Crystal; Space group; Case; Method; Remark; Result
BeLi4H6; Cc, #9; (021)-oriented surface; ML-DFT-r2SCAN; -; surface energy 0.42 J/m2
Hf2WO6F2; Cmm2; interstitial C; an ML model of the study of a defect (r²SCAN, against HSE06's band edges, with one trapped carrier's self-interaction removed); further charges may be stable; defect's formation energy in mid-gap, under the growth that favours it 0.78 eV